ML estimates:

Task: estimate the ML-r2SCAN meta-GGA result for Heusler Co2TiGe.
Answer: highest phonon frequency ω_max 317 1/cm